Estimated by a model fitted to DFT

SrAg5(0001)/BaHfN2(001) interface | estimated r²SCAN+rVV10 (remark: this method failed a lab check: work of separation) | work of separation W_sep 0.78 J/m^2
β-W(100)/HfS3(001) interface | estimated r²SCAN+rVV10 (remark: this method failed a lab check: work of separation) | work of separation W_sep 2.78 J/m^2
Mo3Ga(100)/Ta2C(0001) interface | estimated r²SCAN+rVV10 | work of separation W_sep 5.07 J/m^2
Fm-3m Pt(110) on Fd-3m YIr2(110) | estimated r²SCAN+rVV10 | work of separation W_sep 4.41 J/m^2
Gd2Ti2O7(100)/ZnAl2S4(100) interface | estimated r²SCAN+rVV10 | work of separation W_sep 1.59 J/m^2
P63/mmc Zr(10-10) on Fd-3m LaNi2(100) | estimated r²SCAN+rVV10 | work of separation W_sep 3.5 J/m^2
Fe3Si(111)/TmTl(111) interface | estimated r²SCAN+rVV10 | work of separation W_sep 2.82 J/m^2
Ag(110)/Ta2Si(211) interface | estimated r²SCAN+rVV10 | work of separation W_sep 2.59 J/m^2
TiB(001)/Au(111) interface | estimated r²SCAN+rVV10 | work of separation W_sep 3.41 J/m^2
LaH2(110)/PrScO3(100) interface | estimated r²SCAN+rVV10 (remark: this method failed a lab check: work of separation) | work of separation W_sep 1.32 J/m^2
Fm-3m NbC(100) on Fd-3m YRh2(111) | estimated r²SCAN+rVV10 | work of separation W_sep 2.77 J/m^2
P-6m2 WC(10-10) on R-3m KLaTe2(10-11) | estimated r²SCAN+rVV10 (remark: this method failed a lab check: work of separation) | work of separation W_sep 0.46 J/m^2
V2AlC(0001)/SrSn(001) interface | estimated r²SCAN+rVV10 | work of separation W_sep 2.1 J/m^2
Th(111)/ZrS2(0001) interface | estimated r²SCAN+rVV10 (remark: this method failed a lab check: work of separation) | work of separation W_sep 2.46 J/m^2
R-3m Ca2PI(10-14) on I4/mmm Ca4P2O(001) | estimated r²SCAN+rVV10 | work of separation W_sep 1.16 J/m^2
ε-GaSe(0001)/Ag3PS4(010) interface | estimated r²SCAN+rVV10 | work of separation W_sep 0.27 J/m^2